Machine-learning estimates, not calculations

We ran surrogate r2SCAN+rVV10 on the K2NiF4-type Ba2ZrS4 (001)/tetragonal Zr3GeO8 (001) interface and found that its work of separation is 0.89 J m⁻². When the body-centered cubic Na (100)/tetragonal BaMoO4 (001) interface is calculated with surrogate r2SCAN+rVV10 (remark: this method failed a lab check: work of separation), the work of separation is 0.4 J m⁻². We ran surrogate r2SCAN+rVV10 on the β-Co (100)/cubic PbF2 (111) interface (remark: this method failed a lab check: work of separation) and found that its work of separation is 0.78 J m⁻². When Al3Sc(111) on BN(0001) (layered boron nitride structure) is calculated with surrogate r2SCAN+rVV10 (remark: this method failed its lab check), the work of separation is 0.33 J m⁻². We ran surrogate r2SCAN+rVV10 on the cubic ZrO2 (111)/rhombohedral B6As (10-11) interface and found that its work of separation is 1.48 J m⁻². When P4/nmm LaCuOSe(100) on I4/mmm Dy2O2Te(103) is calculated with surrogate r2SCAN+rVV10, the work of separation is 0.96 J m⁻². We ran surrogate r2SCAN+rVV10 on the ζ-Fe2N-type V2C (110)/orthorhombic ZrSi (001) interface and found that its work of separation is 3.58 J m⁻². We ran surrogate r2SCAN+rVV10 on the cubic Rb3AuO (110)/tetragonal ZnSnP2 (110) interface and found that its work of separation is 0.87 J m⁻². We ran surrogate r2SCAN+rVV10 on Cmcm HfTe5(010) on R3m InSe(0001) (remark: this method failed a lab check: work of separation) and found that its work of separation is 0.2 J m⁻². When Fm-3m Co2MnGe(110) on Fm-3m Cs2SnCl6(110) is calculated with surrogate r2SCAN+rVV10 (remark: this method failed a lab check: work of separation), the work of separation is 0.96 J m⁻². When the cubic Ca (100)/Cu3Au-type VIr3 (111) interface is calculated with surrogate r2SCAN+rVV10, the work of separation is 2.74 J m⁻². We ran surrogate r2SCAN+rVV10 on I4/mmm SnF4(001) on I-42d AgAlS2(101) and found that its work of separation is 0.29 J m⁻². We ran surrogate r2SCAN+rVV10 on Fm-3m Ac(111) on Fm-3m Co(100) and found that its work of separation is 2.91 J m⁻². We ran surrogate r2SCAN+rVV10 on the hexagonal NbSi2 (0001)/cubic SrS (100) interface (remark: this method failed a lab check: work of separation) and found that its work of separation is 1.14 J m⁻². When the hexagonal NbN (10-12)/rhombohedral RbTmS2 (0001) interface is calculated with surrogate r2SCAN+rVV10 (remark: this method failed a lab check: work of separation), the work of separation is 0.47 J m⁻². We ran surrogate r2SCAN+rVV10 on the orthorhombic YAlO3 (100)/rhombohedral LaAlO3 (11-20) interface and found that its work of separation is 3.77 J m⁻². When the tetragonal TiAl (001)/cubic SrF2 (111) interface is calculated with surrogate r2SCAN+rVV10 (remark: this method failed a lab check: work of separation), the work of separation is 0.72 J m⁻². We ran surrogate r2SCAN+rVV10 on Cu (001) on top of Ta-terminated Ta2N (0001) (remark: this method has passed no lab check, and failed one on pairs that react) and found that its work of separation is 4.45 J m⁻². We ran surrogate r2SCAN+rVV10 on the L12 ThRh3 (111)/orthorhombic Ag2SO4 (001) interface (remark: this method failed a lab check: work of separation) and found that its work of separation is 2.17 J m⁻². We ran surrogate r2SCAN+rVV10 on Fm-3m LaTe(100) on I-42m Cu2CdGeTe4(001) (remark: this method failed a lab check: work of separation) and found that its work of separation is 1.23 J m⁻². We ran surrogate r2SCAN+rVV10 on the TiAl3-type NbGa3 (001)/trigonal MgI2 (0001) interface (remark: this method failed a lab check: work of separation) and found that its work of separation is 0.31 J m⁻². We ran surrogate r2SCAN+rVV10 on the tetragonal V8N (110)/SiC (100) [F-43m] interface (remark: this method failed a lab check: work of separation) and found that its work of separation is 6.33 J m⁻². When the cubic NiMnSb (100)/L12 ThRh3 (110) interface is calculated with surrogate r2SCAN+rVV10, the work of separation is 4.13 J m⁻². When the cubic GaAs (100)/cubic ZnGa2O4 (100) interface is calculated with surrogate r2SCAN+rVV10, the work of separation is 2.24 J m⁻².